Rough figures, taken from calculations and perturbed at random

| crystal | system | theory | remark | -4/-5 level, VBM-referenced [eV] |
|---|---|---|---|---|
| monoclinic HfO2 | empty Hf lattice site directly beside a vacancy left by a missing O atom | approximate HSE06 | v_Hf–v_O(-4) may not be converged; v_Hf–v_O(-5) may not be converged; at or just beyond a band edge in HSE06 | 6.08 |